Predictions of a model fitted to DFT for real and hypothetical materials.

B₁₉Co₅₅Si₂₆ glass by ML-DFT-r2SCAN (remark: a learned potential made the glass; the modulus is about 15% above a fully relaxed glass's) → Young's modulus (Y) 200 GPa
Pnma LaAsTe(001) on I4/mcm RbN3(101) by ML-r2SCAN+rVV10 (remark: this method failed a lab check) → work per unit area to separate the interface into two free surfaces 0.59 J/m²
interface of InₓGa₁₋ₓAs (x = 0.625) with InP on a (001) GaSb substrate by ML-HSE06+SOC (remark: this method failed a lab check) → VBO (first layer relative to the second layer) 0.35 eV
MnSc₂CrO₆ [P2₁/c] by ML-r2SCAN+U and HSE06 → static dielectric constant κ 19.3
amorphous Al47La30Si14Ta9 oxide by ML-DFT-r2SCAN (remark: a learned potential made the glass) → formation energy E_f -3.31 eV atom⁻¹
β-Ga₂O₃(100) contacted by TaSi₂ by ML-r2SCAN with HSE06 band edges (remark: this method failed a lab check) → Schottky barrier height for electrons 0.38 eV
Sc₂Ag₃Sb₃ [Amm2], (102) face by ML-DFT-r2SCAN → WF 4.36 eV
dysprosium ferrite orthoferrite, (121) face by ML-r2SCAN+rVV10 (remark: 4f levels left out) → ionization energy 5.75 eV
LaPt₂Pb₂ [P4/nmm], (100) face by an ML model of the study of adsorption in HSE06+D4 (starting from r2SCAN's structures) → HSE06-D4 E_ad of H -0.56 eV
CdSiAs₂(101) (I-42d)/CdSe(0001)A (P6₃mc) interface by ML-r2SCAN+rVV10 (remark: this method failed a lab check) → work per unit area to separate the interface into two free surfaces 0.66 J/m²
corundum-type Mg₄Nb₂O₉ by ML-DD-RSH-CAM with spin-orbit coupling → estimated band gap 6.86 eV
YPaO4 [R-3m] by ML-DFT-r2SCAN → clamped-ion dielectric permittivity ε(∞) 4.94
Sc₄Ti₃O₁₂ [P-1] by ML-DFT-HSE06 → clamped-ion dielectric permittivity ε(∞) 4.85
Sc₃Np(BO₃)₄ [C2] by ML-DFT-HSE06 → estimated band gap 3.59 eV
Mn₁₅Fe₃Si₂Sn₉ [Pmma] by ML-DFT-r2SCAN → estimated band gap 0.00 eV
NaSrBr3 [R-3] by ML-DFT-r2SCAN → r2SCAN electronic dielectric constant 2.73
Pd₈Sb₂P [C2/m], (010) face by ML-DFT-r2SCAN → WF 4.74 eV
Ca₃YPt₄ [I4/mmm] by ML-DFT-r2SCAN → rigidity modulus 34.9 GPa
Sr₂ZnMoO₆ [I4/m], Li substituting for Zn, in the growth that favours it most by ML-r2SCAN with HSE06 band edges (remark: further charges may be stable) → defect formation energy at mid-gap 0.16 eV
CsKRuF₆ [Cm] by ML-DFT-r2SCAN → incompressibility 24.8 GPa
CaAgIr₂ [P2₁/m] by ML-DFT-r2SCAN → estimated band gap 0.00 eV
interface of β-(AlₓGa₁₋ₓ)₂O₃ (x = 0.375) with β-AlGaO₃ on a (010) β-Ga₂O₃ substrate by an ML model of a dielectric-dependent hybrid+SOC (remark: this method failed a lab check) → VBO (first layer relative to the second layer) 0.03 eV
AgAlI₄ [I-4], (001) face by ML-r2SCAN+rVV10 → E_surf 0.15 J/m²
VGa2O4 [P21] by ML-DFT-HSE06 → estimated band gap 1.25 eV